formula; space group; case; method; remark; result
Lu/Si(100) interface; -; -; ML-r2SCAN with HSE06 band edges; this method failed a lab check; n-type Schottky barrier height 0.05 eV
Ti3C2Cl2/1L BiOI; -; -; ML-r2SCAN+rVV10; -; unrelaxed work of adhesion 0.22 J/m²
Ru(0001) in contact with rock salt-type BaO(110); -; -; ML-r2SCAN+rVV10 with HSE06 band edges; -; n-type Schottky barrier height 0.76 eV
VOs4Si3; I4/mcm, tetragonal; (210) surface; ML-DFT (r2SCAN); -; surface energy 2.37 J/m²